Surrogate-model predictions

Formula	Functional	Ideal work of separation (W_sep) [J/m²]
CrB-type NiB(010) on top of trigonal Sc2C(01-11)	estimated r2SCAN+rVV10	2.8
hexagonal Al5C3N(0001) on top of rhombohedral ZnSnF6(01-12)	estimated r2SCAN+rVV10	0.66